Estimated by a model fitted to DFT

We ran ML-predicted r²SCAN+rVV10 on Rh(111) on a VSi2(0001) substrate (remark: this method has passed no lab check, and failed one on pairs that react) and found that its work of separation W_sep is 4.8 J/m2.
When tetragonal MnGa(001) on top of cubic ZnS(110) is calculated with ML-predicted r²SCAN+rVV10 (remark: this method failed a lab check: work of separation), the work of separation W_sep is 1.7 J/m2.